Surrogate-model predictions

{"formula": "orthorhombic Si2N2O", "case": "C_Si-Li_i pair", "xc": "ML-HSE06", "binding energy in the neutral charge state [eV]": 2.22}
{"formula": "ZnTe", "sg": "F-43m", "case": "interstitial Li next to interstitial vanadium (V, which isn't a vacancy)", "xc": "ML-hybrid DFT (HSE06)", "binding energy E_b ((Li_i-vanadium_i)^{••} formed from Li_i^{•} + vanadium_i^{•}, positive means attraction) [eV]": -0.13}
{"formula": "β-Ga2O3", "case": "Ag_Ga-Zn_Ga complex", "xc": "estimated HSE06", "binding energy (positive if they attract) (Fermi level at mid-gap) [eV]": -0.3}
{"formula": "zinc-blende GaAs", "case": "1NN complex of Mg on the Ga sublattice with Na on the Ga sublattice", "xc": "estimated HSE06", "charge-conserving binding energy for Mg_Ga(-1) + Na_Ga(-1) → Mg_Ga–Na_Ga(-2) [eV]": -0.11}
{"formula": "rock-salt MgO", "case": "Ga_Mg-Be_i complex", "xc": "ML-predicted HSE06", "binding energy (positive if they attract) (Fermi level at mid-gap) [eV]": -0.74}
{"formula": "InGaZnO4", "sg": "P2/m", "case": "N_O-Si_O complex, an ordered alloy", "xc": "ML-predicted HSE06", "stabilization energy of the pair in N_O(-1) + Si_O(0) → N_O–Si_O(-1) [eV]": 0.82}
{"formula": "monoclinic HfO2", "case": "complex of Nb substituting for Hf and substitutional Zr on the Hf sublattice", "xc": "estimated HSE06", "binding energy of the complex formed via Nb_Hf(+1) + Zr_Hf(0) → Nb_Hf–Zr_Hf(+1) [eV]": 0}
{"formula": "zinc-blende GaP", "sg": "F-43m", "case": "nearest-neighbor pair of magnesium on the gallium site and beryllium substituting for gallium", "xc": "ML-HSE06", "charge-neutral pair binding energy [eV]": -0.32}
{"formula": "rutile SnO2", "sg": "P42/mnm", "case": "As on Sn's site next to B on Sn's site", "xc": "surrogate HSE06", "binding energy of the 0 complex [eV]": 0.63}
{"formula": "α-quartz SiO2", "sg": "P3221", "case": "nearest-neighbour pair of interstitial F and an empty O lattice site", "xc": "ML-estimated HSE06", "binding energy (positive if they attract) (Fermi level at the conduction band's bottom) [eV]": 0.45}
{"formula": "diamond cubic Si", "sg": "Fd-3m", "case": "one Pt atom in place of a host Si atom adjacent to Pd at a site normally held by Si", "xc": "ML-predicted HSE06", "fixed-charge binding energy for Pd_Si(+1) + Pt_Si(+1) → Pd_Si–Pt_Si(+2) [eV]": 0.8}
{"formula": "zinc-blende SiC", "case": "C on Si's site next to Ti on C's site", "xc": "ML-estimated HSE06", "fixed-charge binding energy for C_Si(0) + Ti_C(0) → C_Si–Ti_C(0) [eV]": 1.76}
{"formula": "A-type La2O3", "case": "one Mg atom in place of a host La atom in the first coordination shell of the Li_i defect", "xc": "ML-estimated HSE06", "binding energy of the 0 complex [eV]": 0.64}
{"formula": "zinc-blende ZnSe", "sg": "F-43m", "case": "Mg at a site normally held by Zn paired with Cl occupying one Se site at nearest-neighbour distance", "xc": "ML-predicted HSE06", "energy released by the reaction Cl_Se(+1) + Mg_Zn(0) → Cl_Se–Mg_Zn(+1) [eV]": 0.25}
{"formula": "zinc-blende SiGe", "case": "substitutional boron on the germanium sublattice paired with sulfur substituting for germanium, an ordered alloy", "xc": "surrogate HSE06", "equilibrium binding energy at the conduction band's bottom [eV]": 0.1}
{"formula": "α-Al2O3", "case": "one Zr atom in place of a host Al atom adjacent to interstitial Mn", "xc": "ML-predicted HSE06", "stabilization energy of the pair in Zr_Al(+1) + Mn_i(+1) → Zr_Al–Mn_i(+2) [eV]": 0.01}
{"formula": "HfZrO4", "sg": "Pc", "case": "complex of Hf substituting for Zr and Re on the Hf site, an ordered alloy", "xc": "estimated HSE06", "binding energy of the complex formed via Hf_Zr(0) + Re_Hf(-4) → Hf_Zr–Re_Hf(-4) [eV]": 0.32}
{"formula": "wurtzite GaN", "case": "Nb_Ga substitutional defect immediately neighbouring an extra F atom between lattice sites", "xc": "estimated HSE06", "stabilization energy of the pair in Nb_Ga(0) + F_i(-1) → Nb_Ga–F_i(-1) [eV]": 0.62}
{"formula": "monoclinic ZrO2", "case": "nearest-neighbor pair of a tungsten atom occupying a zirconium site and germanium substituting for zirconium", "xc": "ML-estimated HSE06", "binding energy for all-neutral constituents [eV]": 0.2}
{"formula": "zinc-blende BAs", "case": "substitutional Fe on the B site and the Cl_As substitutional defect on neighbouring sites", "xc": "estimated HSE06", "binding energy (positive if they attract) (between neutral defects) [eV]": 2.79}
{"formula": "diamond", "case": "complex of Pt replacing a C atom and an extra, interstitial F atom", "xc": "ML-HSE06", "binding energy for Pt_C(0) + F_i(-1) → Pt_C–F_i(-1) [eV]": 1.39}
{"formula": "beta-Si3N4", "sg": "P63/m", "case": "C_Si-Sc_Si complex", "xc": "ML-estimated HSE06", "binding energy (positive if they attract) (between neutral defects) [eV]": 1.4}
{"formula": "bixbyite In2O3", "case": "nearest-neighbour pair of Mo on the In sublattice and Si on the In sublattice", "xc": "estimated HSE06", "neutral-state association energy [eV]": -0.07}
{"formula": "h-BN", "sg": "P63/mmc", "case": "B on N's site next to Cd on B's site", "xc": "ML-predicted HSE06", "pair binding energy at total charge +3 [eV]": 4.85}
{"formula": "zinc-blende InP", "sg": "F-43m", "case": "extra, interstitial C atom beside substitutional Ca on the In sublattice", "xc": "estimated HSE06", "complex binding energy with E_F at mid-gap [eV]": 0.95}
{"formula": "zinc-blende AlAs", "case": "nearest-neighbour pair of Zr occupying one Al site and Se on the As sublattice", "xc": "estimated HSE06", "E_B (neutral) [eV]": 0.94}
{"formula": "α-Ge", "case": "Bi_Ge-Zn_Ge complex", "xc": "ML-predicted HSE06", "energy gain upon Bi_Ge(+1) + Zn_Ge(-2) → Bi_Ge–Zn_Ge(-1) [eV]": 0.8}
{"formula": "wurtzite AlN", "case": "In on the Al sublattice with one Zr atom in place of a host Al atom as its nearest neighbour", "xc": "ML-estimated HSE06", "binding energy for In_Al(0) + Zr_Al(0) → In_Al–Zr_Al(0) [eV]": 0.08}
{"formula": "rhombohedral LaAlO3", "sg": "R-3c", "case": "hafnium substituting for aluminum beside cadmium on the lanthanum site", "xc": "surrogate HSE06", "energy gain upon Cd_La(-1) + Hf_Al(+1) → Cd_La–Hf_Al(0) [eV]": 0.43}
{"formula": "wurtzite ZnO", "sg": "P63mc", "case": "one Nb atom in place of a host Zn atom as a nearest neighbour of Nb at a site normally held by Zn", "xc": "ML-estimated HSE06", "binding energy (positive if they attract) (Fermi level at the conduction band's bottom) [eV]": -0.15}
{"formula": "bixbyite Sc2O3", "case": "complex of Cl substituting for O and a Ni atom at an interstitial site", "xc": "ML-estimated HSE06", "binding energy (positive if they attract) (Fermi level at mid-gap) [eV]": -0.03}
{"formula": "zinc-blende CdTe", "sg": "F-43m", "case": "complex of substitutional P on the Cd sublattice and substitutional Ta on the Cd sublattice", "xc": "surrogate HSE06", "energy gain upon P_Cd(+1) + Ta_Cd(+1) → P_Cd–Ta_Cd(+2) [eV]": -0.07}